These calculated values have been blurred a little, so none is exact.

Checked the approximate PBE0 trap level E$_t$ − E$_v$ (+/-) for Ge on Si's site next to P on Si's site in α-quartz SiO2 (P3221) (remark: the host may rearrange around Ge_Si–P_Si(-1)) and got 5.88 eV.
The value we adopt for the approximate DFT (r2SCAN) trap level E$_t$ − E$_v$ (3+/+) of the hydrogen-vacancy pair (H$_\text{i}$–V$_\text{O}$) in monoclinic hafnium(IV) oxide (P2$_1$/c, monoclinic) (remark: the atom fills the vacancy) is about 1.88 eV.
As for the vacancy-gallium pair (V$_\text{Mg}$–Ga$_\text{Mg}$) in magnesium monoxide, the trap level E$_t$ − E$_v$ (-/3-) with approximate DFT (r2SCAN) comes out at about 5.63 eV.
If you need the trap level E$_t$ − E$_v$ (+/0) for N on C's site next to P on C's site in 4H-SiC (P63mc), approximate DFT (r2SCAN) gives about 2.0 eV.
Turning to the lithium-lutetium pair (Li$_\text{i}$–Lu$_\text{Hf}$) in monoclinic hafnium(IV) oxide, the approximate hybrid DFT (HSE06) trap level E$_t$ − E$_v$ (+/0) amounts to -0.59 eV.
Going by approximate hybrid DFT (HSE06), the trap level E$_t$ − E$_v$ (2+/+) for the zirconium-tungsten pair (Zr$_\text{Hf}$–W$_\text{Hf}$) in m-hafnium(IV) oxide should be about 2.9 eV.
The approximate hybrid DFT (HSE06) result for the trap level E$_t$ − E$_v$ (+/0) of the selenium-aluminum pair (Se$_\text{Si}$–Al$_\text{Si}$) in elemental silicon is 0.7 eV.
The trap level E$_t$ − E$_v$ (-/2-) that approximate PBE0 assigns to Si on Zr's site in monoclinic ZrO2 (P21/c) (remark: some electrons of Si_Zr(-2) may be the host's own) is about 5.1 eV.
This section concerns the sulfur-aluminum pair (S$_\text{O}$–Al$_\text{Ga}$) in β-gallium sesquioxide, whose trap level E$_t$ − E$_v$ (2+/0) in approximate DFT (r2SCAN) is 0.78 eV.
The entry for the zirconium-titanium pair (Zr$_\text{Hf}$–Ti$_\text{Hf}$) in o-hafnium(IV) oxide (Pca2$_1$, orthorhombic) records the approximate DFT (r2SCAN) trap level E$_t$ − E$_v$ (+/0) as about -0.10 eV.
Evaluating the trap level E$_t$ − E$_v$ (+/0) for Mg on Zn's site next to Sn on Zn's site in wurtzite ZnO (P63mc) (remark: at or just beyond a band edge in HSE06) with approximate PBE0 gives 2.8 eV.
Here the trap level E$_t$ − E$_v$ (3+/2+) for Al on C's site next to interstitial C in C (Fd-3m) (remark: Al_C–C_i(+3) has rearranged away from the named sites; Al_C–C_i(+3) may not be converged; Al_C–C_i(+2) has rearranged away from the named sites) is given by approximate hybrid DFT (HSE06) as about 0.08 eV.
